The (100) surface plane of Pr3Hf3NbC3Br6O16 [P2_12_12_1] was studied in ML-r2SCAN+rVV10 (remark: 4f levels left out), where its ionization energy equals 6.75 eV.
The (010) surface of GdAsO4 [Cmmm] was studied in ML-DFT (r2SCAN), where its ionization energy equals 7.16 eV.
The (0001) surface of RbNbO3 [R-3] was studied in ML-DFT (r2SCAN), where its ionization energy equals 3.75 eV.
The (110) surface plane of CuInSe2 [I-42d] was studied in ML-DFT (r2SCAN), where its ionization energy equals 5.09 eV.
The (110) surface plane of Na2Cd2In2GaSbTe6 [I-42m] was studied in ML-r2SCAN+rVV10, where its ionization energy equals 4.98 eV.
Within ML-r2SCAN+rVV10, the (001) surface plane of W3Te4Se2 [C2/c] is found to have an ionization energy of 4.94 eV.
Within ML-DFT (r2SCAN), the (201) surface plane of AgCdVO4 [Pnma] is found to have an ionization energy of 6.31 eV.
Within ML-r2SCAN+D4, the (001) surface plane of SbAsS4 [P2_1/m] is found to have an ionization energy of 5.96 eV.
The (11-1) surface plane of TmAlGaTe5 [Cm] was studied in ML-DFT (PBEsol) (remark: 4f levels left out), where its ionization energy equals 5.16 eV.
Within ML-r2SCAN+rVV10, the (111) surface plane of GeH2S [Amm2] is found to have an ionization energy of 6.02 eV.
Within ML-r2SCAN+U, the (100) surface plane of La3Nb7O19 [C2] is found to have an ionization energy of 3.85 eV.
Within ML-r2SCAN+rVV10, the (010) surface plane of ordered RbInTe1.5Se0.5 [Fmm2] is found to have an ionization energy of 3.77 eV.
The (01-12) surface plane of Cs4LaAc3S8 [R-3m] was studied in ML-DFT (r2SCAN), where its ionization energy equals 4.37 eV.
Within ML-DFT (r2SCAN), the (102) surface plane of NaGaSiO4 [P-1] is found to have an ionization energy of 6.34 eV.
The (100) surface plane of Ca7PtGe16O40 [Pm] was studied in ML-DFT (r2SCAN), where its ionization energy equals 4.92 eV.
The (001) surface of Cs2LiCa2AlP6 [C2/c] was studied in ML-r2SCAN+rVV10, where its ionization energy equals 1.77 eV.
The (20-25) surface plane of Ba2AgO2Cl [R-3m] was studied in ML-DFT (r2SCAN), where its ionization energy equals 4.08 eV.
The (101) surface plane of Zn2CrHfTaO8 [C2] was studied in ML-DFT (r2SCAN), where its ionization energy equals 5.66 eV.
The (101) surface plane of Nd2NiPtO6 [P2_1/c] was studied in ML-DFT (r2SCAN) (remark: 4f levels left out), where its ionization energy equals 4.38 eV.
Within ML-DFT (r2SCAN), the (001) surface plane of WO2 [Pnma] is found to have an ionization energy of 5.69 eV.
The (110) surface plane of CuP2O4 [P4_2/mbc] was studied in ML-r2SCAN+U, where its ionization energy equals 6.39 eV.
The (001) surface plane of NaInP [C2/m] was studied in ML-DFT (r2SCAN), where its ionization energy equals 3.02 eV.
The (121) surface of Ca2Hf5O12 [P-1] was studied in ML-DFT (r2SCAN), where its ionization energy equals 6.56 eV.
The (11-1) surface plane of ErNi2ScO5 [P-1] was studied in ML-r2SCAN+U (remark: 4f levels left out), where its ionization energy equals 5.29 eV.